We used a machine-learned model to estimate what the named method would give for every value below; these are not calculations or measurements. Some random noise has been added.

ML-r2SCAN+rVV10 relaxed work of adhesion for cadmium(0001) in contact with cobalt monosilicide (110) across an interface containing 4.9e14 H atoms per square centimetre (remark: this method has passed no lab check, and failed one on pairs that react): about 1.1 J m⁻².
Turning to a pair made of an Ag interstitial and a Na interstitial in HfO2 (Pca2_1, orthorhombic), the ML-HSE binding energy (positive if they attract) (between neutral defects) amounts to 1.2 eV.
In this work, the interfacial dopant segregation energy for one Mo atom in an interstitial position sitting between the lanthanum disilicide (ThSi2 type) film and the SiGe(100) surface (remark: an idealized interface) at the ML-r²SCAN level is -1.6 eV.
For the complex formed by substitutional scandium on the germanium site and substitutional beryllium on the germanium site in zinc-blende Si0.5Ge0.5 (an ordered alloy), the ML-HSE binding energy (positive if they attract) (between neutral defects) is about 0.6 eV.
System: the (Sn_Si + Ru_i) complex in silicon; functional: ML-HSE; association energy (positive = bound) for neutral pair from neutral constituents: 0.3 eV.
Our ML-HSE estimate of the binding energy (positive if they attract) (between neutral defects) for Ag on Sc's site next to Cr on Sc's site in cubic Sc2O3 (Ia-3) is 1.21 eV.
The film-substrate work of separation (including relaxation, with the impurity remaining on the surface where it is more stable) obtained with ML-r²SCAN for hafnium nitride (001) coated with tin(100), with 7.1 S atoms per square nanometre at the boundary (remark: not checked against measurements) is about 0.5 J m⁻².
